Rough figures, taken from calculations and perturbed at random.

For S substituting for N complexed with Y substituting for Al (S_N–Y_Al) in wurtzite AlN, we find the approximate HSE06 hybrid DFT binding energy of the complex (neutral pair from neutral constituents, positive if bound) to be about -0.20 eV.
Entry for the N–vacancy pair (N_Si–V_Si) in diamond cubic Si (Fd-3m): approximate HSE06 hybrid DFT binding energy of the complex (neutral pair from neutral constituents, positive if bound) = 1.9 eV.
Density functional theory with approximate HSE06 hybrid DFT puts the binding energy of the complex (Fermi energy at the conduction band edge, positive if bound) for N substituting for O complexed with Si substituting for Y (N_O–Si_Y) in cubic Y2O3 (remark: some electrons of Si_Y(-2) may be the host's own) at 0.3 eV.
The value we adopt for the approximate r2SCAN+rVV10 work of separation per unit area of Fe(111) (Im-3m) deposited on ScSi(010) (Cmcm) is about 2.70 J/m².
